Properties predicted by machine learning for real and hypothetical materials (not first-principles results):

ML-r2SCAN+rVV10 gives BaSnO3(100) [Pm-3m] on FeSi(100) [P213] (remark: this method failed a lab check) a work per unit area to separate the interface into two free surfaces of 2.47 J m⁻².
ML-r2SCAN+rVV10 gives TaN(11-20) [P-62m] on Bi4Si3O12(110) [I-43d] (remark: this method failed a lab check) a work per unit area to separate the interface into two free surfaces of 0.86 J m⁻².
ML-r2SCAN+rVV10 predicts that ZrO2(111) [Fm-3m] on PtF4(100) [Fdd2] (remark: this method failed a lab check) has a work per unit area to separate the interface into two free surfaces of 1.41 J m⁻².
ML-r2SCAN+rVV10 predicts that Ni2B(110) [I4/mcm] on Ta2Ni(110) [I4/mcm] (remark: this method failed a lab check) has a work per unit area to separate the interface into two free surfaces of 6.12 J m⁻².
ML-r2SCAN+rVV10 gives CoPt(001) [P4/mmm] on KCuO2(010) [Cmcm] (remark: this method failed a lab check) a work per unit area to separate the interface into two free surfaces of 0.53 J m⁻².
ML-r2SCAN+rVV10 predicts that HfZrO4(001) [P-1] [baddeleyite (001)] on YScO3(100) [Pnma] (remark: this method failed a lab check) has a work per unit area to separate the interface into two free surfaces of 2.68 J m⁻².
ML-r2SCAN+rVV10 predicts that Im-3m Na(110) on R3m BaTiO3(11-20) (remark: this method failed a lab check) has a work per unit area to separate the interface into two free surfaces of 0.99 J m⁻².
ML-r2SCAN+rVV10 predicts that CdCN2(11-20) [R-3m] on CuBS2(103) [I-42d] (remark: this method failed a lab check) has a work per unit area to separate the interface into two free surfaces of 0.77 J m⁻².
ML-r2SCAN+rVV10 gives P63/mmc Ti2GaN(0001) on R-3m RbTmS2(10-14) (remark: this method failed a lab check) a work per unit area to separate the interface into two free surfaces of 1.40 J m⁻².
ML-r2SCAN+rVV10 predicts that Ccce AuSn4(010) on Fm-3m Xe(100) (remark: this method failed a lab check) has a work per unit area to separate the interface into two free surfaces of 0.17 J m⁻².
ML-r2SCAN+rVV10 gives LiI(100) [Fm-3m] on BeO(10-10) [P63mc] (remark: this method failed a lab check) a work per unit area to separate the interface into two free surfaces of 0.43 J m⁻².
ML-r2SCAN+rVV10 predicts that Ti5Se4(100) [I4/m] on GaAsO4(0001) [P3121] (remark: this method failed a lab check) has a work per unit area to separate the interface into two free surfaces of 1.27 J m⁻².
ML-r2SCAN+rVV10 predicts that Na(100) [Im-3m] on CoAl2O4(100) [Fd-3m] (remark: this method failed a lab check) has a work per unit area to separate the interface into two free surfaces of 1.70 J m⁻².
ML-r2SCAN+rVV10 gives Immm Li2PdO2(001) on C2/c Al2Ge2O7(110) (remark: this method failed a lab check) a work per unit area to separate the interface into two free surfaces of 1.12 J m⁻².
ML-r2SCAN+rVV10 gives W(100) [Pm-3n] on IrF3(10-11) [R-3c] (remark: this method failed a lab check) a work per unit area to separate the interface into two free surfaces of 4.12 J m⁻².
ML-r2SCAN+rVV10 predicts that CaTe(100) [Fm-3m] on Co2FeAl(100) [Fm-3m], coincidence cell 3 (remark: this method failed a lab check) has a work per unit area to separate the interface into two free surfaces of 1.47 J m⁻².